Compound	Symmetry	Method	Result
HfSi(210) (Pnma) covered by Nb₃Al₂C(100) (P4₁32), fit 4	-	ML-r2SCAN+rVV10	interfacial contact potential -0.2 eV
BaNi5Ga2	Immm	ML-DFT (r2SCAN)	product of resistivity and mean free path 16 ×10⁻¹⁶ Ω m²
PtZn₆	R3̄m, rhombohedral	ML-DFT (r2SCAN)	reflectance at 450 nm 63 %
Y₂PdPt₃Ge₄	P2₁/m, monoclinic	ML-DFT (r2SCAN)	interband ε2 at 2 eV 12